# Approximate values from a learned model for known or invented materials (not calculations)

When a TiN(100)/MgIn2S4(100) Schottky contact is calculated with ML-r2SCAN+rVV10 with HSE06 band edges (remark: this method failed a lab check), the Schottky barrier to the conduction band is 0.4 eV.
We ran ML-r2SCAN, with HSE06's ε∞ on Sr2BO3Br (No. 164) and found that its static dielectric constant is 7.
We ran an ML model of a learned potential on amorphous Si8As29Te10Se47S6 and found that its mass density ρ_m is 4.0 g/cc.
We ran ML-r2SCAN meta-GGA on MgSnN2 (I-42d) (at 300 K) and found that its isotope-pure lattice thermal conductivity (LTC) is 56 W m-1 K-1.
We ran ML-r2SCAN meta-GGA on RuNb14Ta (No. 123) and found that its bulk modulus B is 187 GPa.
We ran ML-r2SCAN+rVV10 on monolayer PdSe2 on Ti(0001) and found that its work per unit area to rigidly separate the interface is 5.8 J m⁻².
When Rb2LaBr5 (C2) is calculated with ML-r2SCAN+rVV10, the bulk modulus B is 14 GPa.
When ZnCd2Se2S (No. 44) is calculated with ML-r2SCAN and r2SCAN+rVV10, the static dielectric constant is 10.
When the (010) face of Sn2Na2S3 (No. 8) (from the bulk band edges) is calculated with ML-HSE06 hybrid DFT, the ionization energy is 4.8 eV.
When V10Ca3O25 (No. 1) (at 300 K) is calculated with ML-r2SCAN+U, the isotope-pure lattice thermal conductivity (LTC) is 2.9 W m-1 K-1.
We ran ML-r2SCAN meta-GGA on RhBi2 on Si(111) and found that its interfacial energy per unit area (γ_int) is 0.1 J m⁻².
When Mg7GdSr7LiO16 (No. 6) is calculated with ML-r2SCAN meta-GGA (remark: without LO-TO splitting), the ω_max(Γ) is 654 cm⁻¹.
We ran ML-HSE06 with spin–orbit coupling on InAs/Hg0.0625Zn0.125Cd0.8125Se on InP(001) (remark: this method failed a lab check) and found that its valence band lineup (InAs measured from Hg0.0625Zn0.125Cd0.8125Se) is 0.8 eV.
When C18H22N2O10 (P-1) is calculated with ML-r2SCAN+rVV10, the estimated bandgap is 2.9 eV.
We ran ML-r2SCAN meta-GGA on Pt4Co12C3 (No. 139) and found that its bulk modulus B is 235 GPa.
When the (001) face of Sc3TeSe (No. 11) is calculated with ML-r2SCAN meta-GGA, the electron work function is 3.1 eV.
When amorphous Sb30Ta19Se51 is calculated with ML-r2SCAN+rVV10 (remark: a learned potential made the glass), the material density is 6.4 g/cc.
When Fe3V2Ge2 (No. 160) is calculated with ML-HSE06 hybrid DFT, the estimated bandgap is 1.1 eV.
When CrFeSc2O6 (No. 14) is calculated with ML-r2SCAN meta-GGA (remark: without LO-TO splitting), the ω_max(Γ) is 681 cm⁻¹.
When a hexagonal Co(0001)/CuBS2(103) Schottky contact is calculated with ML-r2SCAN+rVV10 with HSE06 band edges (remark: this method failed a lab check), the Schottky barrier to the conduction band is 1.4 eV.
We ran ML-r2SCAN+rVV10 with HSE06 band edges on 1L-h-BN/V(110) (remark: this method failed a lab check) and found that its Schottky barrier to the conduction band is 1.9 eV.
When the junction between Zn0.875Mg0.125Se0.9375Te0.0625 and Al0.1875Ga0.8125As0.5P0.375Sb0.125, strained to ZnS0.875Se0.125 (001) is calculated with ML-HSE06 with spin–orbit coupling (remark: this method failed a lab check), the valence band lineup (Zn0.875Mg0.125Se0.9375Te0.0625 measured from Al0.1875Ga0.8125As0.5P0.375Sb0.125) is -0.9 eV.
When C7H5RaO5S (No. 2) is calculated with ML-r2SCAN and r2SCAN+rVV10, the static dielectric constant is 5.3.
We ran ML-r2SCAN+rVV10 on amorphous Si0.96B0.04O1.515N0.31 (remark: a learned potential made the glass) and found that its energy of formation is -2.6 eV atom⁻¹.
When Cd-doped Cu at 850 K is calculated with ML-r2SCAN meta-GGA, the intergranular segregation free energy is -0.5 eV.
When amorphous 35.1Ta2O5·39.2GeO2·18.9TiO2·6.8HfO2 is calculated with ML-r2SCAN+rVV10 (remark: a learned potential made the glass), the material density is 6.2 g/cc.
We ran ML-r2SCAN+rVV10 on GaSbO (No. 187) and found that its estimated bandgap is 0.0 eV.
We ran ML-HSE06 with spin–orbit coupling on Hg0.5Mg0.5Te/CdS0.1875Te0.8125 on MgS0.3125Te0.6875(001) (remark: this method failed a lab check) and found that its valence band lineup (Hg0.5Mg0.5Te measured from CdS0.1875Te0.8125) is 0.1 eV.
We ran ML-r2SCAN+rVV10 on amorphous 62.2HfO2·34.2SiO2·3.6Al2O3 (remark: a learned potential made the glass) and found that its material density is 6.6 g/cc.
When an isolated Sb solute atom in fcc Ag is calculated with ML-r2SCAN meta-GGA, the impurity solution energy relative to its pure element is 0.2 eV.
When Fm-3m Pt(111) on Pnma CoB(210) is calculated with ML-r2SCAN+rVV10 (remark: this method failed a lab check), the interfacial work of separation is 4.3 J m⁻².
When the (001) face of Au4Ag2Na (No. 139) is calculated with ML-r2SCAN meta-GGA, the surface energy γ is 0.8 J m⁻².